Machine-learning estimates for known or invented materials (not calculations)

formula & space group & case & method & remark & result \\
\hline
Ir(111) on Al-ended Nb2AlC(0001) (211 MAX structure) & - & - & ML-r2SCAN+rVV10 & this method failed a lab check & ideal work of separation (W_sep) 5.03 J/m2 \\
Cd4Se3S & R3m, No. 160 & neutral point defect V(S), at the S-rich extreme & ML-r2SCAN+rVV10 & - & formation energy E_f 2.96 eV \\
Os(0001)/YPO4(100) (zircon type) interface & - & - & ML-r2SCAN+rVV10 with HSE06 band edges & - & n-type Schottky barrier 3.90 eV \\
Mo & - & Pt as a dilute alloying solute & ML-DFT (r2SCAN) & - & solution energy relative to the elemental solute 0.33 eV \\
tetragonal Sn(101) deposited on AuSe(110) (I4/mcm), fit 3 & - & - & ML-r2SCAN+rVV10 with HSE06 band edges & this method failed a lab check & n-type Schottky barrier 0.46 eV \\
Pt3Sn(111)/MoN(0001) (δ-MoN type) interface & - & - & ML-r2SCAN+rVV10 & this method failed a lab check & ideal work of separation (W_sep) 2.49 J/m2 \\
LaAl2 intermetallic & Imma, No. 74 & (031) face & ML-DFT (r2SCAN) & - & surface energy 1.12 J/m2 \\
strontium lead selenide (Sr3PbSe4) & I4/mmm, No. 139 & point defect O(i) & an ML model of the study of a defect (r2SCAN, against HSE06's band edges) & further charges may be stable & defect formation enthalpy at mid-gap E_F under the growth conditions most favourable to the defect 1.39 eV \\
Cu4CdO3 & Immm & - & ML-DFT (r2SCAN) & - & E_f -0.61 eV/atom \\
Rh2VZn intermetallic & I4/mmm, No. 139 & - & ML-DFT (r2SCAN) & - & G 92 GPa \\
Cs2PtTe4Se12 & P-4b2, No. 117 & - & ML-hybrid DFT (HSE06) & - & predicted energy gap 1.37 eV \\
SrMgMnSnF8 & P2_1, No. 4 & - & ML-DFT (r2SCAN) & - & ε_inf 2.58 \\
hexagonal GaS(0001)/rhombohedral B(01-12) junction, fit 2 & - & - & ML-r2SCAN+rVV10 & this method failed a lab check & separation work 0.69 J/m2 \\
titanium tin oxide (Ti3Sn7O20) & Cmmm, No. 65 & point defect Cl(O) & ML-r2SCAN with HSE06 band edges & further charges may be stable & (+1/0) charge transition level above the VBM 3.20 eV \\
RaAg2GeTe4 & I-42m & (100) surface & ML-DFT (r2SCAN) & - & ionization energy 4.95 eV \\
KMg12CdIn2 intermetallic & P2, No. 3 & - & ML-DFT (r2SCAN) & - & bulk modulus B 34.5 GPa \\
thorium nitride (ThN) & Fm-3m, No. 225 & - & ML-DFT (r2SCAN) & - & orientation-averaged linear expansion coefficient α(300 K) 6.8 ppm/K \\
68.3SnO2·22Al2O3·9.8ZnO glass & - & - & ML-r2SCAN+rVV10 & a learned potential made the glass & formation energy -2.21 eV/atom \\
SrHfxTi1−xO3 (x = 0.75)/BaTiO3 heterojunction, strained to SrTiO3 (001) & - & - & an ML model of a dielectric-dependent hybrid with spin–orbit coupling & this method failed a lab check & valence band discontinuity ΔE_v (positive if higher in the first layer) -0.65 eV \\
Ce(001) on HfN(001) (rock salt structure) & - & - & ML-r2SCAN+rVV10 & this method failed a lab check & ideal work of separation (W_sep) 2.41 J/m2 \\
CdYAsTe & R3m & Te on As's site & ML-r2SCAN+rVV10 with HSE06 band edges & further charges may be stable & (+1/0) charge transition level above the VBM 1.35 eV \\
Hf2TiN4 & Cmcm & - & ML-DFT (r2SCAN) & - & hole effective mass 0.77 m_e \\
Cu(111)/ZrO2(100) (polar orthorhombic hafnia structure) interface & - & - & ML-r2SCAN+rVV10 with HSE06 band edges & - & n-type Schottky barrier 1.38 eV \\
TaPtOs intermetallic & Pnma, No. 62 & (101) face & ML-DFT (PBEsol) & - & surface energy 2.61 J/m2 \\
tantalum zirconium nitride (TaZr3N4) & R-3m, No. 166 & (10-14) face & ML-DFT (r2SCAN) & - & surface energy 1.55 J/m2 \\
crystalline NbW/ZrO2 interface & - & - & ML-DFT (r2SCAN) & a learned potential made the glass; this method failed a lab check & WF_eff 3.79 eV \\
HfNi2Ga on 4H-SiC(000-1) & - & - & ML-r2SCAN with HSE06 band edges & this method failed a lab check & n-type Schottky barrier 1.38 eV \\
hafnium vanadium telluride (Hf2V5Te12) & P6_3/m, No. 176 & - & ML-r2SCAN+rVV10 & - & bulk modulus B 38.7 GPa \\
Ir with Na in solid solution (600 K) & - & - & ML-DFT (r2SCAN) & - & GB segregation free energy -0.93 eV \\
tetragonal Mg2TiO4 & - & migration of the Mg interstitial, ion charge: 2, path: the easiest & ML-HSE06 on a learned potential's paths & - & diffusion energy barrier 0.23 eV \\
cubic Laves phase MgCu2(111)/cubic ErAuSn(110) junction & - & - & ML-r2SCAN+rVV10 & this method failed a lab check & separation work 2.54 J/m2 \\
CrFeCoNi intermetallic & Pm, No. 6 & - & ML-DFT (r2SCAN) & - & r2SCAN plasma frequency 3.27 eV \\